Throughout this document, values are a machine-learned model's estimates of what the named functional would produce, not calculations or measurements. Some random noise has been added.

Next is an overlayer of Ru(0001) on O-ended delafossite-type PdCoO2(0001) with 12.5 atoms/nm² of H at the buried interface (remark: this method has passed no lab check, and failed one on pairs that react), where surrogate r2SCAN+rVV10 puts the work of adhesion (energy per area to part the interface into relaxed surfaces, leaving the impurity where the energy is lower) at 1.67 J/m2.
The value we adopt for the surrogate r2SCAN+rVV10 work of adhesion (energy per area to part the interface into relaxed surfaces, leaving the impurity where the energy is lower) of VN(110) (rock salt structure) coated with Cr(110), with 1.1e15 atoms/cm² of H at the boundary (remark: this method has passed no lab check, and failed one on pairs that react) is about 2.5 J/m².
Applied to an overlayer of Be(0001) on Nb-ended NbB2(0001) (aluminium diboride structure) with a sheet density of 1.2e15 Zr atoms per cm² at the buried interface (remark: this method has passed no lab check, and failed one on pairs that react), surrogate r2SCAN+rVV10 gives the relaxed work of adhesion as 3.5 J/m2.
Within the surrogate r2SCAN+rVV10 approximation, the relaxed separation work for Sr(111) deposited over C at a dose of 9.3e14 cm^-2 on Ta2C(01-11) (anti-CdI2 structure) (remark: this method has passed no lab check, and failed one on pairs that react) takes the value about 2.3 J/m2.
Surrogate r2SCAN+rVV10 work of separation for a film of In(101) on anti-anatase-type Mo2N(100) with O at 3/4 monolayer coverage at the interface (remark: this method has passed no lab check, and failed one on pairs that react): 1.3 J/m2.
